Estimates, from a fitted model

Columns: ML-estimated forbidden gap [eV]; ML-estimated total thermal conductivity [W m⁻¹ K⁻¹]
Fe1.3Mg0.7AlO4: 2.2 7.9
SrLi2GeSe4: 2.5 1.54
monoclinic Ba2P4(SeO6)3 (C2/c): 5.2 1.94
NaYTe1.9Se0.1: 2.2 1.61
MnPb2S5: 1.2 1.03
Li3VS4: 2.2 3.16
monoclinic KNi4(BiO3)3 (P2/c): 2.1 2.14
PIrGe: 1.0 20.1
Cs2.9Rb0.1Sb2Cl9: 2.9 0.395
Bi3Se2ClO11: 3.6 1.07
KNb3(WO6)2: 1.9 2.59
cubic BaPd0.6Zr0.4O3 (Pm-3m): 1.9 4.59
Mg0.04Zn0.96Sb: 0.64 2.89
BaSn2O5: 3.5 4.02
Zn4AlInS7: 3.3 3.05
Na8ZrP4: 1.4 1.77
ZrNCl0.7F0.3: 2.9 6.2
K2LiInCl6: 4.9 0.91
O11Sm2W4: 1.0 3.79
cubic Mg0.21Cu0.79O (Fm-3m): 1.4 5.5
Sr3Ta2MnO9: 3.0 2.10
Ba3As1.39P0.61: 0.9 0.72
Rb2HgCl4: 3.8 0.62
NaNd2TaO6: 4.5 1.84